Estimated by a model fitted to DFT

crystal	functional	remark	work of separation [J/m²]
Mg(0001) deposited on LaN(100)	ML-predicted r2SCAN+rVV10	this method failed a lab check: work of separation	0.8
β-gallia-structured Ga₂O₃(100) with a Be(0001) overlayer	ML-predicted r2SCAN+rVV10	this method failed a lab check: a work of adhesion's change between two substrates	0.62
ZnIn₂Se₄(100) deposited on CaF₂(110)	ML-predicted r2SCAN+rVV10	-	0.23
CoGe₂(201) deposited on Hf₂Ge(211)	ML-predicted r2SCAN+rVV10	-	3.04